Provenance: each value below was estimated by a machine-learned model emulating the named method, and none was calculated or measured. Some random noise has been added.

The entry for Ti-terminated Ti2AlN(0001) (211 MAX structure) covered first with 7.8 atoms of Cl per square nanometre and then with K(110) (remark: this method has passed no lab check, and failed one on pairs that react) records the estimated r²SCAN+rVV10 interfacial work of separation as about 0.6 J/m².
For the Mg(0001)/ZrC(001) (rock salt structure) stack with H at a coverage of 2/3 ML between the layers (remark: not checked against measurements), the estimated DFT (r2SCAN) impurity-modified work of separation is 1.2 J/m².
Question: For the Nb(110)-on-LiYF4(101) (scheelite structure) interface carrying H at 10.9 atoms per nm² (remark: not checked against measurements), what is the work of adhesion (energy per area to part the interface into relaxed surfaces, leaving the impurity where the energy is lower) in estimated DFT (r2SCAN)? Answer: 0.27 J/m².
As for an overlayer of Ga(010) on Ta-terminated TaN(10-11) (tungsten carbide structure) with B at 1.10 monolayer coverage at the buried interface (remark: this method has passed no lab check, and failed one on pairs that react), the separation energy per unit area (after relaxation, impurity kept on the side that minimizes the energy) with estimated r²SCAN+rVV10 comes out at 2.85 J/m².
Evaluating the relaxed interfacial work of separation for Au(111) bonded to ZrO2(110) (polar orthorhombic hafnia structure) with 8.7 atoms/nm² of H in between (remark: this method failed a lab check: a work of adhesion's change between two substrates) with estimated r²SCAN+rVV10 gives 0.8 J/m².
